Properties predicted by machine learning for known or invented materials (not calculations).

When K6MgAu8 in No. 136 is calculated with ML-r2SCAN, the plasma frequency is 2.23 eV.

We ran ML-r2SCAN on Be3Mo2Mg in No. 65 and found that its plasma frequency is 3.98 eV.

We ran ML-r2SCAN on HfTi2O3 in P-62m and found that its plasma frequency is 1.42 eV.

When La2ThTl3Pt3N3 in No. 129 is calculated with ML-r2SCAN, the plasma frequency is 3.50 eV.